Surrogate-model predictions

Crystal; Functional; Remark; Work of separation (WoS) [J/m2]
RuO2 (101)/SrAgP (10-10) junction; ML-estimated r2SCAN+rVV10; this method failed a lab check: work of separation; 0.84
Ta2GaC (0001)/TiSi2 (001) (Cmcm) junction; ML-estimated r2SCAN+rVV10; -; 4.6
Mo5Ge3 (100)/Fe2B (001) junction; ML-estimated r2SCAN+rVV10; -; 3.5
LaPd3 (100)/TiO (201) junction; ML-estimated r2SCAN+rVV10; -; 2.83
PrMg2 (111)/LaPt2 (111) junction; ML-estimated r2SCAN+rVV10; -; 2.45
Cmcm CaTi2O4(021) on Pm-3m FeNi3(110); ML-estimated r2SCAN+rVV10; -; 3.6
Pt6Si5 (001)/AgInSe2 (103) junction; ML-estimated r2SCAN+rVV10; this method failed a lab check: work of separation; 1.39
TaSb2 (10-1)/MgWO4 (110) junction; ML-estimated r2SCAN+rVV10; this method failed a lab check: work of separation; 0.49
Fm-3m ZrC(100) on Pnma TlF3(010); ML-estimated r2SCAN+rVV10; this method failed a lab check: work of separation; 2.9
BeO (0001)A/SiS2 (100) junction; ML-estimated r2SCAN+rVV10; -; 0.19
Co2MnSi (111)/InGaO3 (0001) junction; ML-estimated r2SCAN+rVV10; this method failed a lab check: work of separation; 2.18
Mo2C (101)/MoSi2 (101) junction; ML-estimated r2SCAN+rVV10; -; 4.05
TaN (11-20) (P-62m)/Ta2B (001) junction; ML-estimated r2SCAN+rVV10; -; 4.84
SiGe (110)/SnO2 (110) junction; ML-estimated r2SCAN+rVV10; -; 2.23
Ba3MgNb2O9 (11-20)/P2O5 (100) junction; ML-estimated r2SCAN+rVV10; -; 1.2
I4/mcm Hf2Ge(101) on Fm-3m Au(100); ML-estimated r2SCAN+rVV10; -; 3.3